# Surrogate-model predictions

We ran ML-r2SCAN+rVV10 on monoclinic InLiSeS in No. 15 and found that its shear modulus is 14 GPa.
We ran ML-r2SCAN+U on a neutral Na vacancy in NaO2 in Pnma (Na-rich) and found that its formation enthalpy is 3.3 eV.
We ran ML-r2SCAN with HSE06's shift on amorphous 40.4TiO₂–36HfO₂–12.4La₂O₃–11.2SiO₂ (mol%) (remark: a learned potential made the glass; this method failed a lab check) and found that its estimated E_g (Tauc) is 4.4 eV.
We ran ML-r2SCAN+rVV10 with HSE06 band edges on the Ca-terminated orthorhombic perovskite-type CaSnO₃(010)–Au(001) interface and found that its Schottky barrier height for electrons is 1.5 eV.
When a crystalline TaSiC₂ gate electrode on HfSiO₄ is calculated with ML-r2SCAN (remark: a learned potential made the glass; this method failed a lab check), the effective work function is 4.4 eV.
When the cubic RbAu(110)/cubic Si(111) heterojunction is calculated with ML-r2SCAN+rVV10 with HSE06 band edges, the ΔE_v (RbAu relative to Si) is 0.1 eV.
We ran ML-r2SCAN on the (001) surface of Pb4Sn2NbAsO13 in C2 and found that its VBM depth below vacuum is 6.2 eV.
We ran ML-r2SCAN, quasi-harmonic to first order on rhombohedral Pd₂₀Te₇ in No. 148 and found that its direction-averaged linear expansion coefficient α_L(300 K) computed with the r2SCAN functional is 15 10⁻⁶/K.